Machine-learning estimates, not calculations

monoclinic HfO2 in P21/c, Lu on Hf's site next to interstitial N by surrogate HSE06 (remark: shallow levels aren't counted) -> (0/-) thermodynamic transition level above the valence band edge 2.83 eV